Machine-learning estimates, not calculations

Compound	Theory	Remark	Work of separation [J/m²]
Fm-3m ThGe(100) on P63/mmc WS2(0001)	ML-r²SCAN+rVV10	this method failed a lab check: work of separation	0.55
Co2FeSi(100) [Fm-3m]/WC(11-20) [P-6m2]	ML-r²SCAN+rVV10	-	4.96
Nb3Se4(10-10) [P63/m]/ThO2(110) [Fm-3m]	ML-r²SCAN+rVV10	this method failed a lab check: work of separation	1.12
Ni2Ge(101) [Pnma]/MgTe(10-10) [P63mc]	ML-r²SCAN+rVV10	this method failed a lab check: work of separation	1.26
CaMg2N2(0001) [P-3m1]/MoS2(0001) [P63/mmc]	ML-r²SCAN+rVV10	-	0.5
RuAl(110) on BaWO4(101) (scheelite structure)	ML-r²SCAN+rVV10	this method failed a lab check: a work of adhesion's change between two substrates	0.54
P21/c Ca3WO6(010) on Pnma CaSnO3(001)	ML-r²SCAN+rVV10	-	2.66
Bi4Se3(0001) [R-3m]/SrAgP(0001) [P63/mmc]	ML-r²SCAN+rVV10	this method failed a lab check: work of separation	0.96